# Approximate values from a learned model for possibly hypothetical materials

Compound & Method & Remark & Result \\
\hline
amorphous Sb19As12Te58Se11 & ML-HSE06 & a learned potential made the glass & estimated E_g excluding tail states 1.25 eV \\
amorphous Si48Y30Ta22 oxynitride with 33% N & ML-r²SCAN & a learned potential made the glass & estimated electronic gap counting tail states 2.91 eV \\
amorphous Si₁₄Sb₁₆S₅₉Te₁₁ & ML-HSE06 & a learned potential made the glass & estimated E_g excluding tail states 2.33 eV \\
amorphous Sb95Sc5 oxide & ML-HSE06 & a learned potential made the glass & estimated electronic gap counting tail states 3.44 eV \\
amorphous Si66Sr26Sc8 oxide & ML-HSE06 & a learned potential made the glass & estimated electronic gap counting tail states 5.56 eV \\
amorphous Ge19Se81 & ML-HSE06 & a learned potential made the glass & estimated E_g excluding tail states 2.38 eV \\
amorphous As12Sb6S64Se18 & ML-r²SCAN+D3 & a learned potential made the glass & estimated E_g excluding tail states 1.81 eV \\
amorphous Al₀.₄₇Si₀.₄Y₀.₁₃O₁.₅₂₈N₀.₁₁₅ & ML-HSE06 & a learned potential made the glass & estimated electronic gap counting tail states 4.95 eV \\